Surrogate-model predictions

δ-NbN(100) deposited on cubic ScPtSb(100) | ML-r2SCAN+rVV10 (remark: this method failed a lab check: work of separation) | work of separation per unit area: 1.64 J/m2
cubic BaMoO3(100) deposited on cubic YN(100) | ML-r2SCAN+rVV10 (remark: this method failed a lab check: work of separation) | work of separation per unit area: 1.83 J/m2
rutile RuO2(110) deposited on chalcopyrite CuAlTe2(001) | ML-r2SCAN+rVV10 (remark: this method failed a lab check: work of separation) | work of separation per unit area: 2.03 J/m2
WC-type MoP(10-11) deposited on rhombohedral Fe2O3(10-11) | ML-r2SCAN+rVV10 (remark: this method failed a lab check: work of separation) | work of separation per unit area: 2.44 J/m2